- W(110)/La2O3(0001) interface: ML-r²SCAN+rVV10 with HSE06 band edges electron barrier 1.4 eV
- W(110) on MoO3(100) (molybdite structure): ML-r²SCAN+rVV10 with HSE06 band edges electron barrier 0.3 eV